Values estimated by a neural network for real and hypothetical materials (not calculations)

ML-r²SCAN+rVV10 run on monolayer phosphorene on Pt3Sn(111) finished: unrelaxed work of adhesion = 2.09 J/m^2
ML-r²SCAN+rVV10 run on Re(0001)/single-layer PdS2 finished: unrelaxed work of adhesion = 3.47 J/m^2
ML-r²SCAN+rVV10 run on VN(100)/single-layer GaS finished: unrelaxed work of adhesion = 0.49 J/m^2
ML-r²SCAN+rVV10 run on Ti(10-11)/single-layer phosphorene finished: unrelaxed work of adhesion = 6.22 J/m^2
ML-r²SCAN+rVV10 run on As(0001)/single-layer Bi2Te3 finished: unrelaxed work of adhesion = 0.28 J/m^2
ML-r²SCAN+rVV10 run on TiC(100)/single-layer BiOI finished: unrelaxed work of adhesion = 0.33 J/m^2
ML-r²SCAN+rVV10 run on TiN(100)/single-layer SnS finished: unrelaxed work of adhesion = 0.74 J/m^2
ML-r²SCAN+rVV10 run on Ru(10-11)/single-layer antimonene finished: unrelaxed work of adhesion = 2.75 J/m^2
ML-r²SCAN+rVV10 run on IrTe2/single-layer Bi2Se3 finished: unrelaxed work of adhesion = 0.29 J/m^2
ML-r²SCAN+rVV10 run on VS2/single-layer MoTe2 finished: unrelaxed work of adhesion = 0.35 J/m^2
ML-r²SCAN+rVV10 run on Ag(111)/single-layer PtSe2 finished: unrelaxed work of adhesion = 0.90 J/m^2
ML-r²SCAN+rVV10 run on monolayer MoS2 on Fe(100) finished: unrelaxed work of adhesion = 1.57 J/m^2